Estimates, from a fitted model

# ML-estimated lattice parameter a [nm]
GaCo₃Se (#221) 0.3840
Na3H24RuO12Cl6 (R-3c) 0.950
Li₂Te₄GeCd (#121) 0.646
LaRu₃ (#221) 0.4662
Pr₂Si₂.₅AlO₃.₅N₃ (#113) 0.846
EuCa₂As₂ (#164) 0.4738
Ba₅Li₂W₃S₁₅ (#186) 0.852
EuGa₃(BS₃)₄ (#155) 1.178
Eu2Co10.8Ni1.2As7 (P63/m) 0.777
K₀.₀₆Ti₀.₉₄Fe₀.₆₆₅Co₀.₅Sb (#216) 0.670
InOI (#129) 0.4046
SrNi₂Sb₂ (#139) 0.4418
Cd₀.₁₄Mg₀.₈₆CO₃ (#167) 0.5006
Li0.95Na0.05GdI4 (I41/a) 0.781
Mn₈V₁₂Si₂₁Pb₇ (#225) 0.770
Ca2H3I (P-3m1) 0.4029
Rb₂Co₃C₁₂O₁₈ (#191) 0.819
NaSr₂ (#191) 0.812
YbGa₅ (#191) 0.5177
Li2Sm2Sn3O10 (I4/mmm) 0.4708
Gd₂Al₄NiSn₂ (#139) 0.4437
Mg0.21Zn0.79O (P63mc) 0.3277
Lu₃Sc₂B₃O₁₂ (#230) 1.083
Cd₂OsS₆ (#225) 0.745
Ba₂Fe₂S₂OCl₂ (#139) 0.4626
Na₂K₂TeO₅ (#136) 0.718
Cs2Te0.02Sn0.98Cl6 (Fm-3m) 1.074
HoSeF (#129) 0.4037
K0.2Li1.8Eu1.86Nb3O10 (I4/mmm) 0.4047
Nb₄Fe₄Ge₇ (#139) 0.6144
Si₃N₃.₂As₀.₈ (#176) 0.773
Li0.8Pb1.2NiO4 (I4/mmm) 0.5221